Surrogate-model predictions for materials that may not exist.

Sb(0001) on Hf-ended SrHfO3(101) (orthorhombic perovskite structure) by ML-r2SCAN+rVV10 with HSE06 band edges -> n-type Schottky barrier 3.44 eV
Si2N2O(010) with a Ta(110) overlayer by ML-r2SCAN+rVV10 with HSE06 band edges -> n-type Schottky barrier 3.69 eV
CaMoO4(001) with a Cu3Au(111) overlayer by ML-r2SCAN+rVV10 with HSE06 band edges -> n-type Schottky barrier 0.68 eV
MgWO4(010) with a NiAl(110) overlayer by ML-r2SCAN+rVV10 with HSE06 band edges -> n-type Schottky barrier 0.63 eV
Pt3Sn(111) on La2SiO5(100) (X1 oxyorthosilicate structure) by ML-r2SCAN+rVV10 with HSE06 band edges -> n-type Schottky barrier 3.40 eV
Ta2O5(100) with a K(110) overlayer by ML-r2SCAN+rVV10 with HSE06 band edges -> n-type Schottky barrier 0.21 eV
Tl(0001) on Al2O3(0001) (corundum structure) by ML-r2SCAN+rVV10 with HSE06 band edges -> n-type Schottky barrier 4.79 eV
Pb-terminated PbTiO3(100) with an In(101) overlayer by ML-r2SCAN+rVV10 with HSE06 band edges -> n-type Schottky barrier 1.08 eV
Ni(111) on CaWO4(112) (scheelite structure) by ML-r2SCAN+rVV10 with HSE06 band edges -> n-type Schottky barrier 1.42 eV
TiN(001) on CaO(110) (rock salt structure) by ML-r2SCAN+rVV10 with HSE06 band edges -> n-type Schottky barrier 1.40 eV
Mo(110) on MgTiO3(10−14) (ilmenite structure) by ML-r2SCAN+rVV10 with HSE06 band edges -> n-type Schottky barrier 0.91 eV
Ca-terminated CaZrO3(010) with a Cd(0001) overlayer by ML-r2SCAN+rVV10 with HSE06 band edges -> n-type Schottky barrier 2.12 eV
MgO(110) with a Sn(100) overlayer by ML-r2SCAN+rVV10 with HSE06 band edges -> n-type Schottky barrier 2.94 eV
NaCl(110) with a W(110) overlayer by ML-r2SCAN+rVV10 with HSE06 band edges -> n-type Schottky barrier 2.11 eV
HfGeO4(001) with a Pd(111) overlayer by ML-r2SCAN+rVV10 with HSE06 band edges -> n-type Schottky barrier 2.34 eV
SnO2(100) with a Sr(111) overlayer by ML-r2SCAN+rVV10 with HSE06 band edges -> n-type Schottky barrier -0.74 eV
LiCl(001) with an Ag(111) overlayer by ML-r2SCAN+rVV10 with HSE06 band edges -> n-type Schottky barrier 3.91 eV
NaCl(110) with an Au(001) overlayer by ML-r2SCAN+rVV10 with HSE06 band edges -> n-type Schottky barrier 3.35 eV
ZrSiO4(101) with an Al(111) overlayer by ML-r2SCAN+rVV10 with HSE06 band edges -> n-type Schottky barrier 1.93 eV
Li3PO4(010) with an Au(111) overlayer by ML-r2SCAN+rVV10 with HSE06 band edges -> n-type Schottky barrier 5.16 eV
Mg-terminated KMgF3(001) with an Ir(111) overlayer by ML-r2SCAN+rVV10 with HSE06 band edges -> n-type Schottky barrier 5.43 eV
TiO2-terminated SrTiO3(001) with an Au(111) overlayer by ML-r2SCAN+rVV10 with HSE06 band edges -> n-type Schottky barrier 0.87 eV
CaO(001) with a CuZn(110) overlayer by ML-r2SCAN+rVV10 with HSE06 band edges -> n-type Schottky barrier 2.93 eV
KTaO3(110) with an Os(0001) overlayer by ML-r2SCAN+rVV10 with HSE06 band edges -> n-type Schottky barrier 0.00 eV
BaO-terminated BaSnO3(001) with a Sn(100) overlayer by ML-r2SCAN+rVV10 with HSE06 band edges -> n-type Schottky barrier -0.44 eV
MgAl2O4(001) with a Sn(100) overlayer by ML-r2SCAN+rVV10 with HSE06 band edges -> n-type Schottky barrier 3.40 eV
AgMg(110) on Ta2O5(100) (B-type pentoxide structure) by ML-r2SCAN+rVV10 with HSE06 band edges -> n-type Schottky barrier 0.46 eV
BaF2(111) with a Bi(0001) overlayer by ML-r2SCAN+rVV10 with HSE06 band edges -> n-type Schottky barrier 3.86 eV
Na(110) on Al2SiO5(101) (andalusite structure) by ML-r2SCAN+rVV10 with HSE06 band edges -> n-type Schottky barrier 1.64 eV
ZnO(10−10) with a Pt(001) overlayer by ML-r2SCAN+rVV10 with HSE06 band edges -> n-type Schottky barrier 0.66 eV
tetragonal zirconia-structured ZrO2(001) with a Cu(001) overlayer by ML-r2SCAN+rVV10 with HSE06 band edges -> n-type Schottky barrier 1.12 eV
NiAl(110) on NaTaO3(120) (orthorhombic perovskite structure) by ML-r2SCAN+rVV10 with HSE06 band edges -> n-type Schottky barrier 0.03 eV